These calculated values have been blurred a little, so none is exact

We ran approximate hybrid DFT (HSE06) on the (Mg(Hf) + Zr(Hf)) complex in ferroelectric orthorhombic HfO2 (remark: the host may rearrange around Mg_Hf(0)) and found that its pairing energy (energy released on pairing) for Mg(Hf)^{0} + Zr(Hf)^{0} → (Mg(Hf)-Zr(Hf))^{0} is 0.48 eV. When Br hopping between interstitial positions in AlN in P6_3mc (wurtzite, 1- charge state) is calculated with approximate DFT (r2SCAN) (remark: r2SCAN's barrier changed by +0.30 eV from the smaller supercell to the larger, so it may not be converged in the cell's size), the migration energy barrier E_m parallel to the (0 0 1) plane is 1.6 eV.